BaY8Ga10Au (space group P-3m1) was studied in ML-DFT (r2SCAN), where its permittivity at 633 nm (ε2) equals 24.9.